formula & space group & case & functional & remark & result \\
\hline
TbSF & P4/nmm & Sc incorporated on the Tb sublattice & ML-r²SCAN with HSE06 band edges & further charges may be stable; 4f levels left out & transition level above valence band (+1/0) 0.01 eV \\
Ag$_{3}$SnF$_{7}$ & Cm & - & ML-PBEsol+U & without LO-TO splitting & top optical phonon 547 cm-1 \\
Sn$_{3}$W$_{2}$O$_{9}$ & C2 & (11-1) face & ML-r²SCAN+rVV10 & - & surface energy 0.46 J/m2 \\
a-Ta$_{2}$O$_{5}$-Y$_{2}$O$_{3}$-Al$_{2}$O$_{3}$ (molar ratio 56:30:14) & - & - & ML-r²SCAN with HSE06's shift & a learned potential made the glass; this method failed a lab check & predicted Tauc gap 4.91 eV \\
amorphous Mg0.5Ti0.5O1.29N0.14 on InAs & - & - & ML-r²SCAN with hybrid band edges & a learned potential made the glass; this method failed a lab check & electron barrier 2.42 eV \\
Sc$_{2}$ZrO$_{5}$ & C2/c & temperature: 300 K & ML-r2SCAN meta-GGA & - & isotopically pure lattice thermal conductivity 7.3 W/(m K) \\
Ti$_{3}$Pt$_{4}$Bi$_{2}$Ag$_{2}$ & I-42m & (101) face, from the bulk band edges & ML-r2SCAN meta-GGA & - & ionization energy 4.45 eV \\
C$_{14}$H$_{12}$N$_{2}$O$_{6}$ & Cmce & - & ML-r2SCAN meta-GGA & without LO-TO splitting & top optical phonon 3337 cm-1 \\
a-HfO$_{2}$ covered by crystalline Mo$_{3}$AlC$_{4}$ & - & - & ML-r2SCAN meta-GGA & a learned potential made the glass & unrelaxed work of separation 1.96 J/m² \\
ZrZnAgB4Os & Cmcm & - & ML-r2SCAN meta-GGA & - & bulk modulus 205 GPa \\
PbHf0.75Sn0.25O3/KTaO3 on PbHf0.75Sn0.25O3(001) & - & - & an ML model of a dielectric-dependent hybrid with spin–orbit coupling & this method failed a lab check & hole barrier from the first layer into the second 0.60 eV \\
Ge (germanium) & P6$_{3}$/mmc & dilute solid solution of cobalt & ML-r2SCAN meta-GGA & - & heat of solution from its element 1.39 eV \\
CoCl$_{2}$·H$_{2}$Pd & Pna2$_{1}$ & - & ML-r²SCAN+U+rVV10 and HSE06 & - & electronic permittivity 4.17 \\
Y3TiGa12 & P4/mmm & - & ML-r2SCAN meta-GGA & - & shear modulus 42.1 GPa \\
InIr on amorphous ZrO2 & - & - & ML-r2SCAN meta-GGA & a learned potential made the glass; this method failed a lab check & effective work function 4.08 eV \\
orthorhombic Bi$_{2}$SiO$_{5}$(100) covered by cubic CoAl(110) & - & - & ML-r²SCAN+rVV10 with HSE06 band edges & this method failed a lab check & electron barrier 1.14 eV \\